# Output of a DFT surrogate for real and hypothetical materials (not simulated directly)

[ML-r2SCAN with HSE06's shift] amorphous 59.7Na2O·31.9HfO2·8.4Y2O3 (remark: a learned potential made the glass; this method failed a lab check): predicted Tauc gap energy E_T = 4.12 eV
[ML-r2SCAN with HSE06's shift] amorphous Si0.91Al0.09O1.124N0.554 (remark: a learned potential made the glass; this method failed a lab check): predicted Tauc gap energy E_T = 5.53 eV
[ML-r2SCAN with HSE06's shift] amorphous 67.5HfO2·18.3Ta2O5·14.2TeO2 (remark: a learned potential made the glass; this method failed a lab check): predicted Tauc gap energy E_T = 4.55 eV
[ML-r2SCAN with HSE06's shift] amorphous 64.2HfO2·15.4Ta2O5·8Al2O3·12.3SiO2 (remark: a learned potential made the glass; this method failed a lab check): predicted Tauc gap energy E_T = 5.04 eV
[ML-r2SCAN with HSE06's shift] amorphous 66SiO2·30.9HfO2·3.1Al2O3 (remark: a learned potential made the glass; this method failed a lab check): predicted Tauc gap energy E_T = 6.23 eV
[ML-r2SCAN with HSE06's shift] amorphous 57.9SiO2·32.8GeO2·9.3B2O3 (remark: a learned potential made the glass; this method failed a lab check): predicted Tauc gap energy E_T = 6.05 eV
[ML-r2SCAN with HSE06's shift] amorphous 85TeO2·15PbO (remark: a learned potential made the glass; this method failed a lab check): predicted Tauc gap energy E_T = 3.57 eV
[ML-r2SCAN with HSE06's shift] amorphous 45.5HfO2·19.8La2O3·34.7TiO2 (remark: a learned potential made the glass; this method failed a lab check): predicted Tauc gap energy E_T = 4.53 eV
[ML-r2SCAN with HSE06's shift] amorphous 71TiO2·29La2O3 (remark: a learned potential made the glass; this method failed a lab check): predicted Tauc gap energy E_T = 4.46 eV
[ML-r2SCAN with HSE06's shift] amorphous Si39K32Ba29 oxide (remark: a learned potential made the glass; this method failed a lab check): predicted Tauc gap energy E_T = 5.18 eV
[ML-r2SCAN with HSE06's shift] amorphous Y0.86Ge0.11B0.03O1.018N0.358 (remark: a learned potential made the glass; this method failed a lab check): predicted Tauc gap energy E_T = 3.55 eV
[ML-r2SCAN with HSE06's shift] amorphous Ga29Ge4Se34S33 (remark: a learned potential made the glass; this method failed a lab check): predicted Tauc gap energy E_T = 1.82 eV